Machine-learning estimates, not calculations

monoclinic HfO2 [P21/c], B at a Hf site next to W on the Hf site by ML-HSE06 -> binding energy for B_Hf(-1) + W_Hf(+1) → B_Hf–W_Hf(0) 0.67 eV
α-Al2O3 [R-3c], substitutional Be on the Al sublattice paired with a Zr atom occupying an Al site by surrogate HSE06 (remark: shallow levels aren't counted) -> transition level for +2/+1 relative to the VBM 0.49 eV
4H-SiC [P63mc], nearest-neighbour pair of substitutional Ge on the Si site and Li at an interstitial site by ML-HSE06 -> binding energy (positive if they attract) (Fermi level at the conduction band's bottom) 0.07 eV
β-Ga2O3, Sn on Ga's site next to interstitial C by estimated HSE06 (remark: shallow levels aren't counted) -> ε(+3/+2) referenced to the valence band edge 2.06 eV